Surrogate-model predictions

formula & symmetry & case & method & remark & result \\
\hline
CuAu-I ordered As$_2$GaIn & - & phosphorus atom occupying an arsenic lattice site paired with the vanadium interstitial, modeled as an ordered alloy & ML-predicted HSE06 & shallow levels aren't counted & E(2+/+) - E$_{VBM}$ 0.26 eV \\
monoclinic ZrO2 & - & Cl on O's site next to Zn on Zr's site & estimated HSE06 & shallow levels aren't counted & +3/+1 charge-state transition energy above the VBM 0.65 eV \\
zinc-blende GaAs & F-43m & Ge_Ga-Ta_Ga complex & ML-HSE06 & shallow levels aren't counted & transition level above valence band (+2/+1) 0.64 eV \\
HfZrO4 & Pc & complex of arsenic on the oxygen site and a Zr_i interstitial, an ordered alloy & surrogate HSE06 & shallow levels aren't counted & ε(+3/+1) referenced to the valence band edge 3.76 eV \\
rutile SnO$_2$ & - & defect pair of vanadium at an interstitial site and yttrium on the tin site & ML-estimated hybrid DFT (HSE06) & shallow levels aren't counted & transition level above valence band (+2/+1) 2.43 eV \\
β-Si3N4 & - & Nb on Si's site next to a vacancy of N & ML-estimated HSE06 & shallow levels aren't counted & ε(-2/-3) above the valence band maximum 5.39 eV \\
diamond-cubic Ge & Fd-3m & interstitial Fe beside Au in place of one Ge atom & ML-HSE06 & shallow levels aren't counted & +1/0 charge-state transition energy above the VBM 0.04 eV \\
hexagonal La2O3 & - & F_O-Ta_La complex & estimated HSE06 & shallow levels aren't counted & transition level above valence band (-1/-3) 5.07 eV \\
4H-SiC & P63mc & Ni at an interstitial site in the first coordination shell of F at a site normally held by C & ML-predicted HSE06 & shallow levels aren't counted & transition level above valence band (+3/+2) 0.73 eV \\
monoclinic HfO2 & - & phosphorus substituting for hafnium beside substitutional barium on the hafnium sublattice & surrogate HSE06 & shallow levels aren't counted & +2/+1 charge-state transition energy above the VBM 0.5 eV \\
θ-Al2O3 & C2/m & Cl_O-Mg_Al pair & surrogate HSE06 & shallow levels aren't counted & (+1/0) level measured from the valence band maximum 0.26 eV \\
cubic zinc telluride ZnTe & F$\bar{4}$3m, no. 216 & pair made of calcium at the zinc position and the vanadium interstitial & surrogate HSE06 hybrid DFT & shallow levels aren't counted & trap level E$_{t}$ − E$_{v}$ (0/-1) 2.2 eV \\